Properties predicted by machine learning for real and hypothetical materials:

With ML-r2SCAN meta-GGA, we obtain for a-Sc–Ge–O–N (21 at.% Sc, 19.4 at.% Ge, 38.1 at.% O and 21.5 at.% N) (remark: a learned potential made the glass) a formation energy of -2.17 eV/atom.
With ML-r2SCAN meta-GGA, we obtain for LaCuS2 in P3m1 a shear modulus of 28.1 GPa.
Calculations on sodium scandium tetrafluoride (NaScF4) in I41/a with ML-DD-r2SCANH yield an estimated band gap of 11.26 eV.
Calculations on migration of the yttrium vacancy in yttrium hafnate (Y2Hf2O7) in C2/m (ion charge: 3, path: the easiest) with ML-HSE06 on a learned potential's paths yield a migration barrier of 1.73 eV.